the NaNb0.75Sb0.25O3/KTa0.75Nb0.25O3 heterojunction on PbZr0.5Hf0.5O3(001) was studied in an ML model of a dielectric-dependent hybrid + SOC (remark: this method failed a lab check), where its valence band discontinuity ΔEv (positive if higher in NaNb0.75Sb0.25O3) equals 0.02 eV.

CsRbAgBi (space group P21/m, no. 11) was studied in ML-HSE06, where its estimated VBM–CBM gap equals 1.41 eV.

In(101) on rutile-structured GeO2(101) was studied in ML-r2SCAN+rVV10 (remark: this method failed a lab check), where its work of separation equals 1.05 J m⁻².

the SrSn0.5Ge0.5O3/K0.5Ag0.5SbO3 heterojunction on SrTiO3(001) was studied in an ML model of a dielectric-dependent hybrid + SOC (remark: this method failed a lab check), where its valence band discontinuity ΔEv (positive if higher in SrSn0.5Ge0.5O3) equals -0.80 eV.

Within ML-r²SCAN, LaMgAl4 (space group F-43m, no. 216) is found to have an estimated VBM–CBM gap of 0.00 eV.

Interstitial H in MgV2O6 (space group Pbcn) (in the growth that favours it most) was studied in ML-r2SCAN with HSE06 band edges (remark: further charges may be stable), where its defect formation enthalpy with the Fermi energy at midgap equals -0.31 eV.

Within an ML model of a learned potential, a-Ge0.52Mg0.48OxNy (N/(N+O) = 0.1) is found to have a density (d) of 3.52 g/cm3.

W3Te2Se4 (space group Cm) was studied in ML-r2SCAN+rVV10 (remark: without LO-TO splitting), where its top zone-centre optical mode equals 297 cm-1.